Output of a DFT surrogate for known or invented materials (not simulated directly):

We ran ML-DFT-r2SCAN on the Sc2HfO5 (001) surface [C2/c] and found that its surface energy γ is 1.37 J m-2.

When Sb3Te4 [Pm-3m] is calculated with ML-DFT-r2SCAN, the enthalpy of formation is 0.01 eV per atom.

We ran ML-r²SCAN+rVV10 on ZrS2 monolayer on an Ag(110) electrode and found that its unrelaxed work of separation W_sep is 0.92 J m-2.

When the junction between Al0.125Ga0.875As0.4375Sb0.5625 and In0.3125Al0.6875As on a (001) InP substrate is calculated with ML-HSE06+SOC (remark: this method failed a lab check), the conduction band lineup (In0.3125Al0.6875As measured from Al0.125Ga0.875As0.4375Sb0.5625) is 0.15 eV.

When Li3MgZn12NiO12F7 [R3m] is calculated with ML-DFT-r2SCAN, the estimated band-gap energy is 1.12 eV.

When NaRa2PuO6 [Fm-3m] is calculated with ML-DFT-r2SCAN, the electronic contribution to the dielectric constant is 4.21.

We ran ML-r²SCAN+rVV10 with HSE06 band edges on ZrSiSe(001) (P4/nmm) deposited on Ta3N5(110) (Cmcm) (remark: this method failed a lab check) and found that its n-SBH is 0.90 eV.

When CsBa2Br5 [I41/amd] is calculated with ML-r²SCAN+rVV10, the ε(0) is 7.8.

We ran ML-r²SCAN with HSE06's shift on amorphous SnO2–In2O3–Al2O3 (76.5 mol% SnO2, 12.3 mol% In2O3, 11.1 mol% Al2O3) (remark: a learned potential made the glass; this method failed a lab check) and found that its estimated optical band gap (Tauc) is 2.46 eV.

We ran ML-r²SCAN+rVV10 with HSE06 band edges on LaGaO3(120) with a Cu(001) overlayer and found that its n-SBH is 2.34 eV.

We ran ML-r²SCAN+U on Cd2MnGa2V3O2(PO4)4(OH)F [Pm] and found that its B_0 is 102 GPa.

When the Ag4InSi3 (010) surface [Pmn21] is calculated with ML-DFT-r2SCAN, the surface energy γ is 0.62 J m-2.

When TaMoAs [P4/nmm] is calculated with ML-r²SCAN+rVV10, the bare plasma frequency ω_pl is 3.67 eV.

When CaLaAlO4 [P212121] is calculated with ML-DFT-r2SCAN, the electronic contribution to the dielectric constant is 3.74.

We ran ML-r²SCAN+D3 on amorphous Ga12Si6S80Se2 (remark: a learned potential made the glass) and found that its estimated energy gap excluding band tails is 1.83 eV.

When a neutral S vacancy in CuSCO [R3m] (S-rich limit) is calculated with ML-DFT-r2SCAN, the defect formation enthalpy ΔH_f is 1.30 eV.

When Ga3AlTeSe3 [P3m1] is calculated with ML-r²SCAN+rVV10, the effective mass of a hole (m*_h) is 0.43 mₑ.

When RbZnMnCl5 [I222] is calculated with ML-r²SCAN+U+rVV10, the electron effective mass m* is 0.56 mₑ.

We ran ML-r²SCAN with HSE06 band edges on a ScRe2/Si(110) Schottky contact (remark: this method failed a lab check) and found that its n-SBH is 0.34 eV.

When the junction between In0.25Ga0.75As0.125Sb0.875 and In0.3125Al0.1875Ga0.5As0.4375P0.5625 on a (001) GaSb substrate is calculated with ML-HSE06+SOC (remark: this method failed a lab check), the conduction band lineup (In0.3125Al0.1875Ga0.5As0.4375P0.5625 measured from In0.25Ga0.75As0.125Sb0.875) is -0.13 eV.

When Mg3VSi5P10 [Cc] is calculated with ML-DFT-HSE06, the estimated band-gap energy is 1.25 eV.

We ran ML-GW (G0W0@r²SCAN) on NaLiTlF5 [C2/c] and found that its estimated band-gap energy is 7.19 eV.

When the crystalline CaZrC2–a-ZrO2 interface, with 4.5 O/nm² at the interface is calculated with ML-DFT-r2SCAN (remark: a learned potential made the glass; this method failed a lab check), the effective gate work function φ_m,eff is 3.51 eV.

When Rh2CrAu [P4/nmm] is calculated with ML-DFT-r2SCAN, the shear modulus G is 71 GPa.

When Sm3Co2Sn3 [Cmcm] is calculated with ML-DFT-PBEsol, the enthalpy of formation is -0.58 eV per atom.

When Bi2MnZnC [R3] is calculated with ML-DFT-r2SCAN, the estimated band-gap energy is 0.00 eV.

We ran ML-HSE06+SOC on the junction between In0.125Ga0.875As0.1875P0.8125 and GaAs on a (001) GaAs0.1875P0.8125 substrate (remark: this method failed a lab check) and found that its conduction band lineup (GaAs measured from In0.125Ga0.875As0.1875P0.8125) is -0.10 eV.

We ran ML-r²SCAN+rVV10 on Th2Tl4Zn2Br15Cl [P-1] and found that its effective mass of a hole (m*_h) is 2.92 mₑ.

We ran ML-r²SCAN with HSE06's shift on amorphous P2O5–CaO (65.3 mol% P2O5, 34.7 mol% CaO) (remark: a learned potential made the glass; this method failed a lab check) and found that its estimated optical band gap (Tauc) is 7.41 eV.

We ran ML-r²SCAN with HSE06 band edges on a ScAg4/Ge(110) Schottky contact (remark: this method failed a lab check) and found that its n-SBH is 0.43 eV.

When CsKRe4Ag2O16 [Fdd2] is calculated with ML-DFT-r2SCAN, the estimated band-gap energy is 2.87 eV.

We ran ML-r²SCAN and HSE06 on Sr2YCu2AlO7 [Ima2] and found that its electronic contribution to the dielectric constant is 4.01.